Output of a DFT surrogate for real and hypothetical materials (not simulated directly)

According to ML-r²SCAN, tetragonal Ga2YSi2 (space group I4/mmm) has a width of hyperbolic range of 0.001 eV.
According to ML-r²SCAN, orthorhombic OsZrSc (space group Cmcm) has a width of hyperbolic range of 0.000 eV.